C5H15NO6P2 (No. 2); ML-r2SCAN+rVV10 shifted to the HSE06 gap; absorption coefficient at 589 nm from direct transitions: 0.0 per μm
Li9AlS6 (No. 1); ML-r2SCAN shifted to the HSE06 gap; absorption coefficient at 589 nm from direct transitions: 0.0 per μm